Machine-learning estimates, not calculations

Within surrogate r2SCAN+rVV10, Be(0001)/Pt₃Ge₂(100) is found to have a work of separation W_sep of 3.47 J/m^2.

Pt₆Si₅(001)/K₃OI(100) was studied in surrogate r2SCAN+rVV10 (remark: this method failed a lab check: work of separation), where its work of separation W_sep equals 1.69 J/m^2.